# Learned estimates of DFT results for real and hypothetical materials

Calculations on an Au substitutional on La (Au$_\text{La}$) in ZnLaPO [P4/nmm] with ML-r2SCAN with HSE06 band edges (remark: further charges may be stable) yield a transition level ε(0/-1) measured from the VBM of 0.2 eV.

With ML-r2SCAN+rVV10, we obtain for PrNbO$_{4}$(22-1) (C2/c) on a BP(111)B (F-43m) substrate (remark: this method failed a lab check) a work of separation of 1.6 J m-2.

Calculations on amorphous Cu62Y25Si13 oxide with ML-r2SCAN+rVV10 (remark: a learned potential made the glass) yield an E$_{form}$ of -2.3 eV/atom.

With ML-r2SCAN, quasi-harmonic to first order, we obtain for Lu$_{3}$CeLa$_{2}$O$_{9}$ [P1] an α$_{V}$/3 at 300 K (r2SCAN) of 8 ppm/K.

With ML-r2SCAN, we obtain for amorphous Al$_{24.5}$Ba$_{10.2}$Ti$_{6.1}$O$_{59.2}$ (remark: a learned potential made the glass) a zero-frequency dielectric constant of 11.

With ML-r2SCAN+rVV10 with HSE06 band edges, we obtain for 1L α-In$_{2}$Se$_{3}$ (tetrahedral In down) supported on TaSe$_{2}$ (remark: this method failed a lab check) a Schottky barrier to the conduction band of 1.3 eV.

With an ML model of the study of adsorption in HSE06+D4 (starting from r2SCAN's structures), we obtain for the (11-21) facet of Ga$_{2}$Ti [P6$_{2}$22] a ΔE_H* (HSE06+D4) of -0.6 eV.

With ML-r2SCAN, we obtain for IrCu$_{3}$K$_{2}$F$_{12}$ [R-3m] an estimated bandgap energy of 0.4 eV.

With ML-r2SCAN and r2SCAN+rVV10, we obtain for Zr$_{2}$ThLiK$_{3}$S$_{8}$ [R-3m] a high-frequency dielectric constant ε$_{∞}$ of 5.4.

Calculations on amorphous Zn67Si15Ni10Ge8 oxide with ML-r2SCAN+rVV10 (remark: a learned potential made the glass) yield a mass density (ρ) of 4.9 g/cm³.

With ML-r2SCAN, we obtain for the Ru host with Zn solute at T = 700 K a free energy change per solute atom on segregation from the bulk to grain boundaries of -0.5 eV.

With ML-r2SCAN, we obtain for Nb$_{3}$Hf$_{5}$ [C2/m] (remark: without LO-TO splitting) a highest-frequency Γ mode without LO–TO splitting of 190 cm⁻¹.

Calculations on Fe$_{14}$MnHfGe$_{2}$B [P-6m2] with ML-PBEsol yield a resistivity ρ at 300 K of 64 uOhm cm.

With ML-r2SCAN, we obtain for GaSnEr$_{3}$S$_{7}$ [P6$_{3}$] an E$_{form}$ of -1.7 eV/atom.

Calculations on IrYSi [Pnma] with ML-r2SCAN yield a resistivity ρ at 300 K of 58 uOhm cm.

Calculations on ordered Be$_{2}$Zn$_{2}$Se$_{2.5}$S$_{2.5}$ [C2/c] (at 300 kelvin) with ML-r2SCAN yield a phonon thermal conductivity of the isotopically pure crystal of 8 W/(m K).

Calculations on Tc in Cu at 750 K with ML-r2SCAN yield a free energy change per solute atom on segregation from the bulk to grain boundaries of -0.3 eV.

With ML-HSE06+SOC, we obtain for Si0.0625Ge0.90625Sn0.03125/Si on Cd0.875Mg0.125S(001) (remark: this method failed a lab check) a barrier height for electrons going from Si$_{0.0625}$Ge$_{0.90625}$Sn$_{0.03125}$ to Si of -0.5 eV.

With ML-r2SCAN, we obtain for the (100) surface of LaNiAs [Pnma] a vacuum work function of 2.4 eV.

With ML-r2SCAN with HSE06's shift, we obtain for amorphous Sr52Si28Mg20 oxide (remark: a learned potential made the glass; this method failed a lab check) an estimated band gap energy by the Tauc method of 5.1 eV.

Calculations on VWO$_{2}$Br$_{2}$ [Pmm2] with ML-r2SCAN+U+rVV10 yield a hole effective mass of 3.2 m₀.

Calculations on RaZn$_{3}$Sc$_{2}$O$_{6}$F$_{2}$ [P-3] with ML-r2SCAN yield a hole effective mass of 2.9 m₀.

Calculations on Sc$_{2}$NaPS$_{2}$ [R-3m] with ML-r2SCAN yield an E$_{form}$ of -1.9 eV/atom.

With ML-PBEsol, we obtain for Ni$_{3}$Zn$_{2}$Sb$_{4}$ [P4$_{2}$/m] a bulk elastic modulus of 95 GPa.